Estimates, from a fitted model

For each compound: ML-estimated thermal conductivity [W/(m K)]; ML-estimated Debye temperature [K]
Mn3YAs3: 2.94 290
Hf0.94Zr0.06C0.87: 31.8 550
SrGeSe2 (space group Cm): 0.97 220
Y0.995Nd0.005PO4: 9.6 560
C0.95N0.05: 83 960
Hg4Cd2TeSe4S: 0.58 150
CaNi3Pd4O12 (space group Im-3): 5.6 490
Zn0.84Be0.04Mg0.12Se0.97S0.03: 3.56 270